Estimated by a model fitted to DFT

* Fm-3m Cu(100) on I4/mcm Ta2Ni(110): ML-predicted r2SCAN+rVV10 work of separation 4.28 J/m^2